crystal; symmetry; method; imaginary dielectric function ε_2(633 nm)
LaPtMg; Pmma; ML-DFT-r2SCAN; 14.6
orthorhombic Ta2PdSn3; #69; ML-DFT-r2SCAN; 22.0
monoclinic Ti2TaNbCd4; #10; ML-DFT-r2SCAN; 19.9
Mg5Cu3In; P63/mcm; ML-DFT-r2SCAN; 17.2
triclinic CuFSe; #2; ML-r²SCAN+rVV10; 8.0
cubic ScV2Zn; #216; ML-DFT-r2SCAN; 20.2
tetragonal Pt4Mn; #87; ML-DFT-r2SCAN; 30.2
tetragonal Ta4AsS; #99; ML-DFT-r2SCAN; 21.3
orthorhombic Co6Zn5Sb; #71; ML-DFT-r2SCAN; 19.2
hexagonal CaGaBi; #186; ML-r²SCAN+rVV10; 24.4
trigonal Mg2Fe4InSn; #164; ML-DFT-r2SCAN; 16.2
Ca5NbAu6; Immm; ML-DFT-r2SCAN; 10.4